Surrogate-model predictions

According to estimated r²SCAN+rVV10, I-42d ZnGeAs2(110) on Fm-3m SrCl2(110) has a work of separation of 0.3 J m-2.
According to estimated r²SCAN+rVV10, Rh(001) on a TiO2-terminated BaTiO₃(001) substrate (remark: this method failed a lab check: a work of adhesion's change between two substrates) has a work of separation of 1.87 J m-2.
At the estimated r²SCAN+rVV10 level, rhombohedral Al₂O₃(11-23) on top of SrCaSi(001) shows a work of separation of 1.76 J m-2.
At the estimated r²SCAN+rVV10 level, P63/mmc Cr2AlC(0001) on I4/mmm La2BiO2(101) shows a work of separation of 2.21 J m-2.
At the estimated r²SCAN+rVV10 level, I-4 Zr3Te(110) on Pm-3m BaMoO3(110) shows a work of separation of 3.08 J m-2.
At the estimated r²SCAN+rVV10 level, NiSi(011) on top of YCu₅(10-10) shows a work of separation of 3.02 J m-2.
According to estimated r²SCAN+rVV10, Ti(0001) on WO3(001) (monoclinic tungsten trioxide structure) (remark: this method failed a lab check: a work of adhesion's change between two substrates) has a work of separation of 3.78 J m-2.
According to estimated r²SCAN+rVV10, TaTe₄(100) on top of Ti₉Se₂(010) has a work of separation of 1.79 J m-2.